Estimated by a model fitted to DFT

hexagonal PtSn(10$\bar{1}$0)/tetragonal Cu$_{2}$HgGeS$_{4}$(001) interface by estimated r²SCAN+rVV10 (remark: this method failed a lab check: work of separation) → work per unit area to separate the interface into two free surfaces 0.9 J m-2
hexagonal Mg(0001)/zircon-type HfSiO$_{4}$(110) interface by estimated r²SCAN+rVV10 (remark: this method failed a lab check: work of separation) → work per unit area to separate the interface into two free surfaces 0.73 J m-2
In(101)–ThO$_{2}$(111) (fluorite type) interface by estimated r²SCAN+rVV10 (remark: this method failed a lab check: a work of adhesion's change between two substrates) → reversible work per unit area to separate the interface into two free surfaces 0.54 J m-2
P6322 Ni3N(0001) on I4/m Zr5Te4(110) by estimated r²SCAN+rVV10 → work per unit area to separate the interface into two free surfaces 2.25 J m-2
hexagonal Hf(0001)/orthorhombic AuSn$_{4}$(010) interface by estimated r²SCAN+rVV10 → work per unit area to separate the interface into two free surfaces 2.94 J m-2
C2/m As2Te3(100) on Fm-3m CaSe(100) by estimated r²SCAN+rVV10 → work per unit area to separate the interface into two free surfaces 0.27 J m-2
α-Ta(111)/H-phase Ti$_{2}$AlN(0001) interface by estimated r²SCAN+rVV10 → work per unit area to separate the interface into two free surfaces 4.31 J m-2
Pnma GeSe(100) on P-3m1 Pr2O3(0001) by estimated r²SCAN+rVV10 → work per unit area to separate the interface into two free surfaces 0.55 J m-2
orthorhombic SrZrO$_{3}$(001)/rhombohedral NaLuS$_{2}$(10$\bar{1}$4) interface by estimated r²SCAN+rVV10 → work per unit area to separate the interface into two free surfaces 0.84 J m-2
cubic TiC(100)/hexagonal MnAs(10$\bar{1}$1) interface by estimated r²SCAN+rVV10 → work per unit area to separate the interface into two free surfaces 1.78 J m-2
pyrite-type PdAs$_{2}$(111)/hexagonal ZrB$_{2}$(0001) interface by estimated r²SCAN+rVV10 → work per unit area to separate the interface into two free surfaces 3.87 J m-2
rhombohedral LiRhO$_{2}$(10$\bar{1}$4)/orthorhombic Sr$_{3}$Sn$_{2}$O$_{7}$(100) interface by estimated r²SCAN+rVV10 → work per unit area to separate the interface into two free surfaces 1.05 J m-2